Rough figures, taken from calculations and perturbed at random.

According to approximate PBE0, the binding energy (positive if they attract) (Ga_Si(+1) + S_O(+1) → Ga_Si–S_O(+2)) for the $\mathrm{Ga_{Si}}$-$\mathrm{S_{O}}$ complex in alpha-quartz silicon(IV) oxide (P3$_{2}$21) equals about 3.98 eV.
We consider the $\mathrm{La_{Al}}$-$\mathrm{Ti_{Al}}$ complex in corundum (aluminum(III) oxide), for which the approximate PBE0 transition level above valence band (-1/-2) is about 8.19 eV.
The approximate DFT (r2SCAN) prediction for the migration barrier (within the (0 0 1) plane) of diffusion of Al-site Mg via Al vacancies in AlN (aluminium nitride) (q = -4) (remark: The guest and the vacancy have formal charges of one sign, so they may repel, and be kept together only by the definition) is 2.19 eV.
The segregation energy from the bulk obtained with approximate r2SCAN (Ansatz, unrelaxed) for the a-Ti$_{0.50}$Si$_{0.50}$/Si contact with Si-site P in the film (wide sample #6, site #24, neighbors 7 × Ti, 2 × Si) is -1.37 eV.
Question: For the Au(001)/rock salt-type MgO(110) interface (remark: this method failed a lab check: a work of adhesion's change between two substrates), what is the work of separation in approximate r2SCAN+rVV10? Answer: 1.58 J/m².
